Estimates, from a fitted model

Columns: ML-estimated band gap [electron-volts]; ML-estimated thermal conductivity [W/m·K]
Zn0.72Mg0.28S: 4.0, 5.9
V2Rb2H2O7 (Pbcm): 3.0, 1.20
LiFeP1.97As0.03O7: 2.6, 4.11
Cs0.01Sm1.8Y0.2Se2S: 1.9, 1.07
Ba2Sb2S3O2: 2.4, 1.13
Hg7.25Cd0.25As4Cl6: 1.8, 0.50
Li2PdS2: 1.5, 3.04
Hg4I3N2 (Pbca): 1.8, 0.79